A fitted model's guesses for real and hypothetical materials

rhombohedral Al$_{3}$In$_{10}$As$_{5}$P$_{8}$ in R$\bar{3}$c, no. 167, As$_{\mathrm{Al}}$ center, at the allowed chemical potentials that minimize its formation energy; ML-r2SCAN+rVV10 with HSE06 band edges (remark: further charges may be stable); energy of defect formation with the Fermi level at the gap centre: 1.5 eV
cubic MgS in Fm$\bar{3}$m, no. 225, As$_{\mathrm{S}}$ center; an ML model of the study of a defect (r2SCAN, against HSE06's band edges) (remark: further charges may be stable); formation energy of the defect with the Fermi level at mid-gap, under growth conditions that favour it: 1.0 eV
orthorhombic BaAg$_{2}$SnSe$_{4}$ in I222, no. 23, H$_{\mathrm{i}}$ center, at the allowed chemical potentials that minimize its formation energy; ML-r2SCAN+rVV10 with HSE06 band edges (remark: further charges may be stable); energy of defect formation with the Fermi level at the gap centre: 1.3 eV
cubic ordered In$_{0.75}$Ga$_{0.25}$As in P$\bar{4}$3m, no. 215, Co$_{\mathrm{Ga}}$ center, at the allowed chemical potentials that minimize its formation energy; ML-r2SCAN+rVV10 with HSE06 band edges (remark: further charges may be stable); energy of defect formation with the Fermi level at the gap centre: 1.3 eV
orthorhombic Ba$_{2}$CaP$_{2}$ in Ibam, no. 72, Ca$_{\mathrm{i}}$ center, at the allowed chemical potentials that minimize its formation energy; ML-r2SCAN+rVV10 with HSE06 band edges (remark: further charges may be stable); energy of defect formation with the Fermi level at the gap centre: 0.9 eV
orthorhombic Na$_2$LiP$_7$ in Pnnm, substitutional holmium on the sodium site, in the growth environment that most promotes this defect; ML-r2SCAN with HSE06 band edges (remark: further charges may be stable); energy of defect formation with the Fermi level at the gap centre: 2.3 eV
cubic SiTe$_{2}$ in I2$_{1}$3, no. 199, H$_{\mathrm{i}}$ center; an ML model of the study of a defect (r2SCAN+rVV10, against HSE06's band edges) (remark: further charges may be stable); formation energy of the defect with the Fermi level at mid-gap, under growth conditions that favour it: 1.5 eV
cubic ZnBeCr$_{4}$S$_{8}$ in F$\bar{4}$3m, no. 216, S$_{\mathrm{Zn}}$ center, at the allowed chemical potentials that minimize its formation energy; ML-r2SCAN with HSE06 band edges (remark: further charges may be stable); energy of defect formation with the Fermi level at the gap centre: 2.0 eV
antifluorite Li$_{2}$O, V$_{\mathrm{O}}$ center, at the allowed chemical potentials that minimize its formation energy; ML-r2SCAN with HSE06 band edges (remark: further charges may be stable); energy of defect formation with the Fermi level at the gap centre: 0.9 eV
hexagonal NaZn$_{4}$SnSbAs$_{3}$ in P6$_{1}$, no. 169, Na$_{\mathrm{i}}$ center, at the allowed chemical potentials that minimize its formation energy; ML-r2SCAN with HSE06 band edges (remark: further charges may be stable); energy of defect formation with the Fermi level at the gap centre: 1.0 eV
SnGa4O7 in Pmn21, F on O's site, in the growth that favours it most; ML-r2SCAN with HSE06 band edges (remark: further charges may be stable); energy of defect formation with the Fermi level at the gap centre: 0.1 eV
monoclinic ordered CuAlSe$_{0.5}$S$_{1.5}$ in C2, no. 5, Ca$_{\mathrm{Cu}}$ center, at the allowed chemical potentials that minimize its formation energy; ML-r2SCAN with HSE06 band edges (remark: further charges may be stable); energy of defect formation with the Fermi level at the gap centre: 1.9 eV
monoclinic AgScTeO in Cc, no. 9, V$_{\mathrm{Ag}}$ center, at the allowed chemical potentials that minimize its formation energy; ML-r2SCAN+rVV10 with HSE06 band edges (remark: further charges may be stable); energy of defect formation with the Fermi level at the gap centre: -0.3 eV
monoclinic Ca$_{3}$Ti$_{5}$O$_{12}$ in C2/c, no. 15, Ti$_{\mathrm{i}}$ center, at the allowed chemical potentials that minimize its formation energy; ML-r2SCAN with HSE06 band edges (remark: further charges may be stable); energy of defect formation with the Fermi level at the gap centre: 1.4 eV
orthorhombic ordered Hg$_{0.5}$Zn$_{0.5}$Se in Pna2$_{1}$, no. 33, Br$_{\mathrm{Se}}$ center, at the allowed chemical potentials that minimize its formation energy; ML-r2SCAN+rVV10 with HSE06 band edges (remark: further charges may be stable); energy of defect formation with the Fermi level at the gap centre: 0.2 eV
cubic In$_{3}$Ga$_{28}$CoSb$_{32}$ in F$\bar{4}$3m, no. 216, Sb$_{\mathrm{In}}$ center, at the allowed chemical potentials that minimize its formation energy; ML-r2SCAN+rVV10 with HSE06 band edges (remark: further charges may be stable); energy of defect formation with the Fermi level at the gap centre: 1.1 eV
stetindite (CeSiO$_{4}$), Si$_{\mathrm{Ce}}$ center, at the allowed chemical potentials that minimize its formation energy; ML-r2SCAN with HSE06 band edges (remark: further charges may be stable); energy of defect formation with the Fermi level at the gap centre: 3.6 eV
tetragonal Mg$_{11}$As$_{4}$Se$_{5}$ in I$\bar{4}$m2, no. 119, Se$_{\mathrm{i}}$ center, at the allowed chemical potentials that minimize its formation energy; ML-r2SCAN+rVV10 with HSE06 band edges (remark: further charges may be stable); energy of defect formation with the Fermi level at the gap centre: 2.3 eV
Sr5(AsO4)3Cl in P63/m, Cl vacancy, in the growth that favours it most; ML-r2SCAN with HSE06 band edges (remark: further charges may be stable); energy of defect formation with the Fermi level at the gap centre: 0.2 eV
B3 AlSb, N$_{\mathrm{Sb}}$ center, at the allowed chemical potentials that minimize its formation energy; ML-r2SCAN+rVV10 with HSE06 band edges (remark: further charges may be stable); energy of defect formation with the Fermi level at the gap centre: 3.0 eV
monoclinic AgBeAlTe$_{3}$ in P2$_{1}$, no. 4, Te$_{\mathrm{Al}}$ center; an ML model of the study of a defect (r2SCAN+rVV10, against HSE06's band edges, with one trapped carrier's self-interaction removed) (remark: further charges may be stable); formation energy of the defect with the Fermi level at mid-gap, under growth conditions that favour it: 1.4 eV
orthorhombic BaCO$_{3}$ in Pnma, no. 62, Li$_{\mathrm{i}}$ center, at the allowed chemical potentials that minimize its formation energy; ML-r2SCAN with HSE06 band edges (remark: further charges may be stable); energy of defect formation with the Fermi level at the gap centre: 0.4 eV
tetragonal MnMgTe$_{2}$ in P$\bar{4}$m2, no. 115, Pr$_{\mathrm{Mn}}$ center, at the allowed chemical potentials that minimize its formation energy; ML-r2SCAN+rVV10 with HSE06 band edges (remark: further charges may be stable); energy of defect formation with the Fermi level at the gap centre: 1.6 eV
monoclinic ZnP$_{2}$S$_{6}$ in C2/c, no. 15, Al$_{\mathrm{Zn}}$ center, at the allowed chemical potentials that minimize its formation energy; ML-r2SCAN with HSE06 band edges (remark: further charges may be stable); energy of defect formation with the Fermi level at the gap centre: 0.9 eV
tetragonal BaSb$_{2}$O$_{6}$ in P4$_{2}$/mnm, no. 136, Si$_{\mathrm{Sb}}$ center, at the allowed chemical potentials that minimize its formation energy; ML-r2SCAN with HSE06 band edges (remark: further charges may be stable); energy of defect formation with the Fermi level at the gap centre: 3.1 eV
SbO(AsO4) in P212121, interstitial H, in the growth that favours it most; ML-r2SCAN with HSE06 band edges (remark: further charges may be stable); energy of defect formation with the Fermi level at the gap centre: -0.4 eV
monoclinic GeSeS in P2$_{1}$/c, no. 14, Cr$_{\mathrm{Ge}}$ center, at the allowed chemical potentials that minimize its formation energy; ML-r2SCAN+rVV10 with HSE06 band edges (remark: further charges may be stable); energy of defect formation with the Fermi level at the gap centre: 1.5 eV
cubic BAs in F$\bar{4}$3m, no. 216, Si$_{\mathrm{B}}$ center, at the allowed chemical potentials that minimize its formation energy; ML-r2SCAN with HSE06 band edges (remark: further charges may be stable); energy of defect formation with the Fermi level at the gap centre: 1.8 eV
monoclinic Ag$_{2}$CdSiTe$_{3}$Se in Cm, no. 8, Te$_{\mathrm{Se}}$ center, at the allowed chemical potentials that minimize its formation energy; ML-r2SCAN+rVV10 with HSE06 band edges (remark: further charges may be stable); energy of defect formation with the Fermi level at the gap centre: -0.1 eV
cubic ordered Cu$_{3}$Ta$_{0.5}$Nb$_{0.5}$S$_{4}$ in F$\bar{4}$3m, no. 216, W$_{\mathrm{Ta}}$ center, at the allowed chemical potentials that minimize its formation energy; ML-r2SCAN with HSE06 band edges (remark: further charges may be stable); energy of defect formation with the Fermi level at the gap centre: 0.5 eV
CaMgAs2O7 in P-1, Al on Mg's site, in the growth that favours it most; ML-r2SCAN with HSE06 band edges (remark: further charges may be stable); energy of defect formation with the Fermi level at the gap centre: 0.2 eV